{"compound": "amorphous Si56Ta19Fe15Ge10 oxide", "method": "ML-r²SCAN+rVV10", "remark": "a learned potential made the glass", "per-atom formation energy [eV per atom]": -2.76}
{"compound": "VN(100)/single-layer ZrNCl", "method": "ML-r²SCAN+rVV10", "ideal work of separation (unrelaxed) [J/m²]": 0.54}
{"compound": "cubic AlBSc₃", "space_group": "Pm3̄m, No. 221", "method": "ML-DFT-PBEsol", "estimated energy gap [eV]": 0.00}
{"compound": "NiAl(110)/tetragonal BaTiO₃(110)", "method": "ML-r²SCAN+rVV10", "remark": "this method failed a lab check", "W_sep [J/m²]": 1.30}